# Properties predicted by machine learning for possibly hypothetical materials

| Formula | Method | Remark | ΔE$_{form}$ [eV atom⁻¹] |
|---|---|---|---|
| a-As$_{17}$Sb$_{14}$Te$_{69}$ | ML-r²SCAN+rVV10 | a learned potential made the glass | 0.08 |
| Co$_{25}$Mo$_{19}$Zr$_{56}$ metallic glass | ML-r²SCAN | a learned potential made the glass | 0.04 |
| a-Zn$_{0.65}$Sn$_{0.24}$Ta$_{0.11}$O$_{1.405}$ | ML-r²SCAN+rVV10 | a learned potential made the glass | -1.86 |
| a-La$_{0.73}$Bi$_{0.27}$O$_{1.5}$ | ML-r²SCAN+rVV10 | a learned potential made the glass | -3.01 |
| a-B$_{5}$N$_{58}$Ti$_{37}$ (mass density 2.233 g cm⁻³) | ML-r²SCAN+rVV10 | a learned potential made the glass | -1.54 |
| a-Sn$_{0.79}$B$_{0.1}$In$_{0.07}$Ga$_{0.04}$O$_{1.895}$ | ML-r²SCAN+rVV10 | a learned potential made the glass | -1.80 |
| amorphous K77Sb12Zn6Ga5 oxide | ML-r²SCAN+rVV10 | a learned potential made the glass | -1.81 |
| amorphous La69Ta18Bi13 oxide | ML-r²SCAN+rVV10 | a learned potential made the glass | -3.33 |
| a-Y$_{0.27}$Si$_{0.26}$Al$_{0.24}$Zr$_{0.23}$O$_{1.745}$ | ML-r²SCAN+rVV10 | a learned potential made the glass | -3.44 |
| amorphous Se70Al23Nb7 oxynitride with 40% N | ML-r²SCAN+rVV10 | a learned potential made the glass | -1.17 |
| a-Zn$_{0.64}$In$_{0.36}$O$_{1.18}$ | ML-r²SCAN+rVV10 | a learned potential made the glass | -1.62 |
| amorphous N59Ta21Y20 | ML-r²SCAN | a learned potential made the glass | -1.60 |
| a-HfScLaO$_{x}$N$_{y}$ (Hf:Sc:La = 46:34:20, O:N = 50:50) | ML-r²SCAN+rVV10 | a learned potential made the glass | -2.72 |
| B$_{32}$Co$_{47}$Ti$_{11}$Zr$_{10}$ metallic glass | ML-r²SCAN | a learned potential made the glass | -0.24 |
| a-Zr$_{0.66}$Nb$_{0.26}$In$_{0.05}$Ge$_{0.03}$O$_{2.105}$ | ML-r²SCAN+rVV10 | a learned potential made the glass | -3.31 |
| amorphous Si66Ca29Y5 oxynitride with 47% N | ML-r²SCAN+rVV10 | a learned potential made the glass | -2.25 |
| a-Si$_{0.51}$Al$_{0.41}$Na$_{0.08}$O$_{1.675}$ | ML-r²SCAN+rVV10 | a learned potential made the glass | -3.02 |
| a-Ge$_{12}$S$_{72}$Se$_{16}$ | ML-r²SCAN+rVV10 | a learned potential made the glass | -0.02 |
| a-Sr$_{0.37}$Mg$_{0.27}$Ta$_{0.26}$Si$_{0.1}$O$_{1.49}$ | ML-r²SCAN+rVV10 | a learned potential made the glass | -3.16 |
| a-Sr$_{0.32}$Mg$_{0.27}$Hf$_{0.24}$Al$_{0.17}$O$_{1.325}$ | ML-r²SCAN+rVV10 | a learned potential made the glass | -3.30 |
| a-B$_{0.7}$Al$_{0.3}$ (mass density 2.924 g cm⁻³) | ML-r²SCAN+rVV10 | a learned potential made the glass | 0.20 |
| a-Zn$_{0.5}$Ga$_{0.32}$Hf$_{0.18}$O$_{1.34}$ | ML-r²SCAN+rVV10 | a learned potential made the glass | -2.19 |
| a-Zr$_{0.5}$Hf$_{0.34}$La$_{0.16}$O$_{1.92}$ | ML-r²SCAN+rVV10 | a learned potential made the glass | -3.72 |
| a-As$_{10}$P$_{84}$S$_{6}$ | ML-r²SCAN+rVV10 | a learned potential made the glass | 0.04 |
| a-Ag$_{2}$As$_{67}$Se$_{31}$ | ML-r²SCAN+rVV10 | a learned potential made the glass | 0.07 |
| amorphous Mg69Y17Hf14 oxide | ML-r²SCAN+rVV10 | a learned potential made the glass | -3.20 |
| Co$_{20}$Fe$_{58}$Mo$_{15}$Nb$_{7}$ metallic glass | ML-r²SCAN | a learned potential made the glass | 0.18 |
| a-C$_{0.88}$N$_{0.07}$Si$_{0.05}$ (mass density 3.523 g cm⁻³) | ML-r²SCAN+rVV10 | a learned potential made the glass | 0.52 |
| a-HfAlO$_{x}$N$_{y}$ (Hf:Al = 81:19, O:N = 62:38) | ML-r²SCAN+rVV10 | a learned potential made the glass | -2.84 |
| amorphous Ge25As16Se59 | ML-r²SCAN+rVV10 | a learned potential made the glass | -0.14 |
| a-Si$_{0.74}$Zr$_{0.26}$O$_{2}$ | ML-r²SCAN+rVV10 | a learned potential made the glass | -3.12 |
| amorphous Hf66N34 oxide | ML-r²SCAN+rVV10 | a learned potential made the glass | -3.08 |